Q: What does ML-r2SCAN+rVV10 give for RbKLiSb (space group P3̄m1, no. 164)?
A: The mh* (∥ c) is 9.4 m₀.

Task: estimate the ML-r2SCAN+rVV10 shifted to the HSE06 gap result for Fr₂Ag₄BrCl₄F (space group P1̄, no. 2).
Answer: Abbe coefficient 23.7

Q: What does ML-r²SCAN give for Ti5Be2B8 (space group Cmmm)?
A: The reflectance at a wavelength of 450 nm is 46.2 %.

Q: What does ML-r²SCAN give for Ba3ZnPdO6 (space group R-3c)?
A: The mean acoustic wave velocity is 2.87 km/s.